Machine-learning estimates, not calculations

Crystal; Space group; System; Functional; Remark; Result
tetragonal SrTiO3; I4/mcm; substitutional La on the Ti site with Zn on the Sr sublattice as its nearest neighbour; ML-HSE06; shallow levels aren't counted; ε(+1/0) − E_V 0.66 eV
Si; -; Ga_Si–V_Si pair in the -2 charge state, diamond-cubic; ML-r2SCAN; -; energy barrier for diffusion (excluding formation) 1.11 eV
ZrO2; P21/c; -1 state of the interstitial B atom, monoclinic; ML-estimated r2SCAN; -; migration barrier 1.75 eV
cubic Y2O3; Ia-3; Be-on-Y substitution next to F on the O sublattice; surrogate HSE06; -; reaction energy gain for Be_Y(0) + F_O(+1) → Be_Y–F_O(+1) 0.65 eV
polar orthorhombic HfO2; -; nearest-neighbor pair of a Mn_i interstitial and a V_O vacancy; ML-HSE06; -; binding energy for v_O(-1) + Mn_i(-1) → v_O–Mn_i(-2) 1.04 eV
SiGe, ordered as zinc blende (the real alloy is random); -; one Mn atom in an interstitial position immediately neighbouring Al at a site normally held by Si; ML-estimated HSE06; shallow levels aren't counted; thermodynamic +1/0 level above the valence band 0.57 eV
4H-SiC; P63mc; Mo at a site normally held by Si and an interstitial N atom side by side; ML-estimated HSE06; -; binding energy for E_F pinned at the valence band's top -0.27 eV
ZrN; -; Si on the N site paired with a N vacancy, rock-salt; ML-r2SCAN; -; migration energy 4.14 eV
β-Ga2O3; -; diffusing Mo interstitials with charge +6; ML-estimated r2SCAN; -; long-range migration barrier 1.99 eV
bixbyite Sc2O3; -; S on O's site next to Ti on Sc's site; ML-predicted HSE06; shallow levels aren't counted; depth of the +5/+3 level below the CBM 4.63 eV
C; Fd-3m; S atom at an interstitial site with charge +2, diamond-cubic; surrogate HSE06; -; migration barrier 2.27 eV
ZB GaAs; -; complex of Cl replacing an As atom and Ga substituting for As; ML-predicted HSE06; shallow levels aren't counted; ε(+1/0) referenced to the valence band edge 0.24 eV
alpha-Al2O3; R-3c; Sc on Al's site next to interstitial F; ML-estimated HSE06; -; binding energy with the Fermi level at the conduction band's bottom 0.43 eV
wurtzite AlN; -; interstitial Te atom, q = -2; estimated r2SCAN; -; migration barrier 1.45 eV
2H-WSe2; -; substitutional boron on the tungsten sublattice next to substitutional cadmium on the tungsten sublattice; ML-estimated HSE06; shallow levels aren't counted; (0/-1) level measured from the valence band maximum 0.35 eV
wurtzite ZnO; -; complex of manganese in place of one zinc atom and a N_O substitution; ML-predicted HSE06; shallow levels aren't counted; ε(+1/0) − E_V 1.02 eV
hafnon (HfSiO4); -; La at a site normally held by Hf as a nearest neighbour of a single Fe atom replacing Hf; surrogate HSE06; -; binding energy (positive if they attract) (Fermi level at the valence band's top) -0.08 eV
AlAs; -; mobile interstitial Au with charge +1, zinc-blende; estimated r2SCAN; -; migration barrier 0.43 eV
hexagonal BN; -; nearest-neighbor pair of Mg replacing a B atom and C substituting for N; ML-predicted HSE06; shallow levels aren't counted; +2/+1 ionization level above the VBM 0.45 eV
Hf0.5Zr0.5O2 in hafnia's polar orthorhombic form, with Hf and Zr in alternate (001) planes; -; aluminum on the zirconium site next to iodine at an oxygen site; estimated HSE06; -; complex binding energy with E_F at mid-gap 1.56 eV
CaF2; Fm-3m; nearest-neighbour configuration of substitutional As on the Ca site and one Sc atom in place of a host Ca atom; surrogate HSE06; -; complex binding energy for total charge -2 1.68 eV
bixbyite In2O3; -; complex of interstitial iron and interstitial oxygen; surrogate HSE06; shallow levels aren't counted; transition level above valence band (+1/0) 2.02 eV
rutile SnO2; -; nearest-neighbor pair of antimony substituting for tin and beryllium replacing a tin atom; estimated HSE06; -; binding energy (positive if they attract) (Be_Sn(0) + Sb_Sn(+1) → Be_Sn–Sb_Sn(+1)) 0.32 eV
α-quartz SiO2; -; Sr on the Si sublattice immediately neighbouring one N atom in place of a host O atom; ML-HSE06; -; binding energy associated with N_O(+1) + Sr_Si(+1) → N_O–Sr_Si(+2) 3.81 eV